Predictions of a model fitted to DFT for known or invented materials (not calculations)

ML-r2SCAN predicts that Fe2 Ga1 Sc3 [P4/mmm, No. 123] has a reflectance at 650 nm of 47.4 %.
ML-r2SCAN gives Pd2 Sc1 Y1 Zn2 [P-3m1, No. 164] a reflectance at 650 nm of 66.6 %.
ML-r2SCAN predicts that Cu1 Ga6 Ru5 [Immm, No. 71] has a reflectance at 650 nm of 47.8 %.
ML-r2SCAN gives Al5 Rh1 Ti1 [P4/mmm, No. 123] a reflectance at 650 nm of 51.7 %.
ML-r2SCAN gives Ti8PtAu3 [P4/mmm] a reflectance at 650 nm of 60.6 %.
ML-r2SCAN gives B2 Mo2 Ti1 [P4/mbm, No. 127] a reflectance at 650 nm of 56.9 %.
ML-r2SCAN gives Mn2ZnGa4Au [Pm] a reflectance at 650 nm of 60.8 %.
ML-r2SCAN predicts that Ca1 Fe6 Si5 [R-3m, No. 166] has a reflectance at 650 nm of 50.7 %.
ML-r2SCAN gives Ag2 Al1 Ba1 Sn1 [Imm2, No. 44] a reflectance at 650 nm of 53.7 %.
ML-r2SCAN gives C7 Fe3 Hf5 Mo1 [Imm2, No. 44] a reflectance at 650 nm of 46.6 %.
ML-r2SCAN+rVV10 predicts that Co2PtTe [R-3m] has a reflectance at 650 nm of 55.2 %.
ML-r2SCAN+rVV10 gives Ag3 Au1 Ba2 Bi4 [P-4m2, No. 115] a reflectance at 650 nm of 44.1 %.